A fitted model's guesses for possibly hypothetical materials:

Formula & Space group & Theory & Result \\
\hline
Ag-In-Zn compound Ag$_{4}$InZn$_{2}$ & P3m1 & ML-r²SCAN & solar absorptance of an opaque sample 20.6 % \\
Ir-In-Sn compound Ir$_{3}$In$_{2}$Sn$_{2}$ & C2/m & ML-r²SCAN & electronic DOS g(E$_{F}$) 0.495 per eV per atom \\